formula  space group  system  theory  remark  result
monoclinic Li2TlBS4  Pc  -  an ML model of a calculation of effective masses (r2SCAN on HSE06's structure, without spin-orbit coupling)  -  mean hole effective mass mh* 1.2 m0
Hf2AlZn10Cu13Sn2  F-43m  -  ML-r2SCAN  -  formation energy -0.1 eV per atom
bixbyite Gd2O3  -  (1 1 1) surface  ML-r2SCAN  -  valence band maximum below the vacuum level 5.4 eV
NbFe2Ni9Sn2  C2/m  -  ML-r2SCAN  -  formation energy -0.1 eV per atom
P–Hf–Ti–Si–O glass (21.2 at.% P, 5.1 at.% Hf, 2.4 at.% Ti, 1.2 at.% Si and 70.2 at.% O)  -  -  ML-r2SCAN+rVV10  a learned potential made the glass  Young's modulus 64 GPa
triclinic La7AuBr12  P-1  -  ML-r2SCAN+rVV10  -  predicted E_gap 0.1 eV
orthorhombic Nb3AsO  Cmcm  -  ML-HSE06  -  predicted E_gap 0.0 eV
orthorhombic Zr5PS4  Immm  -  ML-r2SCAN  -  electrical resistivity at 300 K 53 micro-ohm cm
Ho2HfOs2Si3  Cmcm  -  ML-r2SCAN  -  G-modulus 82 GPa
P4_2/mnm IrO2(110) on F-43m GaP(100), lattice match 2  -  -  ML-r2SCAN+rVV10 with HSE06 band edges  this method failed a lab check  Schottky barrier Φn 1.6 eV
rhombohedral ZnGaPS  R3m  -  ML-r2SCAN  -  formation energy -0.7 eV per atom
monoclinic TlHgGaCl4  C2/m  -  ML-r2SCAN+rVV10  -  mh 1.6 m0